Machine-learning estimates, not calculations

We ran ML-r²SCAN+rVV10 on Pa-3 RuS2(100) on Pnma CaZrO3(010) and found that its work per unit area to separate the interface into two free surfaces is 0.99 J/m².
We ran ML-r²SCAN+rVV10 on the CoO-terminated PtCoO2(01−11)–Pb(111) interface (remark: this method has passed no lab check, and failed one on pairs that react) and found that its reversible work per unit area to separate the interface into two free surfaces is 1.67 J/m².